Crystal & Symmetry & Case & Functional & Result \\
\hline
YSc₂Ru & P4/mmm, no. 123 & (110) facet & ML-DFT (r2SCAN) & surface energy per unit area 1.21 J/m^2 \\
LiZn₄PSe₃S₃ & C2, no. 5 & - & ML-r²SCAN+rVV10 & formation energy per atom -0.78 eV atom⁻¹ \\
BaTcO₃ & P6₃/mmc, no. 194 & - & ML-hybrid DFT (HSE06) & predicted energy band gap 2.82 eV \\
TlCeAgS₃ & Cmcm, no. 63 & - & ML-r²SCAN+rVV10 & electron effective mass 31 mₑ \\